# Output of a DFT surrogate for materials that may not exist (not simulated directly)

Compound	Space group	Functional	Remark	Highest Γ-point phonon frequency [cm^-1]
CaLaSbTe	R3m	ML-r2SCAN+rVV10	without LO-TO splitting	178
Cr2O(PO4)	#15	ML-r2SCAN+U	without LO-TO splitting	1111
Mg3AsN	#167	ML-DFT-r2SCAN	without LO-TO splitting	560
NaBaAsTe3	#147	ML-DFT-r2SCAN	without LO-TO splitting	209